The (101) surface of SrCa5Cu2O8 [Cmmm] was studied in ML-r2SCAN meta-GGA, where its E_surf equals 0.87 J/m^2.